Q: What does ML-r2SCAN+rVV10 with HSE06 band edges give for the CuAu3(100) [Pm-3m]/NbFeSb(100) [F-43m] contact (remark: this method failed a lab check)?
A: The ΦBn is 0.50 eV.

Task: estimate the ML-r2SCAN+rVV10 with HSE06 band edges result for P6/mmm YSi2(10-11) on F-43m AlP(110) (remark: this method failed a lab check).
Answer: ΦBn 0.71 eV

Task: estimate the ML-r2SCAN+rVV10 with HSE06 band edges result for the NbIr3(100) [Pm-3m]/CuGaTe2(103) [I-42d] contact (remark: this method failed a lab check).
Answer: ΦBn 0.90 eV

Q: What does ML-r2SCAN+rVV10 with HSE06 band edges give for the Nb(110) [Im-3m]/InF3(0001) [R-3c] contact (remark: this method failed a lab check)?
A: The ΦBn is 0.32 eV.

Task: estimate the ML-r2SCAN+rVV10 with HSE06 band edges result for the HfSi(210) [Pnma]/Cu2ZnSnS4(100) [I-4] contact (remark: this method failed a lab check).
Answer: ΦBn 0.49 eV

Q: What does ML-r2SCAN+rVV10 with HSE06 band edges give for Pa-3 PdAs2(110) on P3221 SiO2(01-11) (remark: this method failed a lab check)?
A: The ΦBn is 3.99 eV.

Q: What does ML-r2SCAN+rVV10 with HSE06 band edges give for the CoSi2(110) [Fm-3m]/ScAuSn(110) [F-43m] contact (remark: this method failed a lab check)?
A: The ΦBn is 0.21 eV.

Q: What does ML-r2SCAN+rVV10 with HSE06 band edges give for the NbC(100) [Fm-3m]/CdZnTe2(100) [P-4m2] [zincblende (110)] contact, lattice match 2 (remark: this method failed a lab check)?
A: The ΦBn is 0.75 eV.

Q: What does ML-r2SCAN+rVV10 with HSE06 band edges give for the ZrSi2(001) [Cmcm]/SiS2(110) [Ibam] contact (remark: this method failed a lab check)?
A: The ΦBn is 0.95 eV.

Task: estimate the ML-r2SCAN+rVV10 with HSE06 band edges result for the Co(100) [Fm-3m]/InF3(01-12) [R-3c] contact (remark: this method failed a lab check).
Answer: ΦBn 0.92 eV

Q: What does ML-r2SCAN+rVV10 with HSE06 band edges give for R-3m Bi3Se4(0001) on Cmc21 Sr2Nb2O7(010) (remark: this method failed a lab check)?
A: The ΦBn is 1.31 eV.

Task: estimate the ML-r2SCAN+rVV10 with HSE06 band edges result for Pm-3m ScRh3(100) on Ibam Ba2ZnBi2(010) (remark: this method failed a lab check).
Answer: ΦBn 0.11 eV